Estimated by a model fitted to DFT

Crystal, Functional, Remark, Work of separation [J/m²]
defect chalcopyrite ZnAl2Se4 (100) deposited on cubic Cs2TeBr6 (100), estimated r²SCAN+rVV10, -, 0.15
Li(110) on Mo-ended Mo3Si(110) (A15 structure), estimated r²SCAN+rVV10, "this method has passed no lab check, and failed one on pairs that react", 2.39
wurtz-stannite Cu2MgSiSe4 (010) deposited on tetragonal AgGaS2 (101), estimated r²SCAN+rVV10, -, 0.38
cubic MgPd (110) deposited on cubic PbSe (100), estimated r²SCAN+rVV10, this method failed a lab check: work of separation, 1.13
cubic LaPt2 (111) deposited on bct In (001), estimated r²SCAN+rVV10, -, 2.21
monoclinic TaSb2 (10-1) deposited on hexagonal Sc2O2S (0001), estimated r²SCAN+rVV10, this method failed a lab check: work of separation, 0.25
cubic FeCo (110) deposited on hexagonal NiSb (10-11), estimated r²SCAN+rVV10, -, 2.92
face-centered cubic Pt (111) deposited on rhombohedral KDyS2 (10-14), estimated r²SCAN+rVV10, this method failed a lab check: work of separation, 1.47